Ta₄Mo₃C₈ [I4/mmm, #139], (0 0 1)-oriented surface
functional: ML-r2SCAN
surface energy per unit area: 1.50 J m⁻²

Ba₅SrCo₄Cu₄Ge₅ [Pmn2₁, #31]
functional: ML-r2SCAN
incompressibility: 47.0 GPa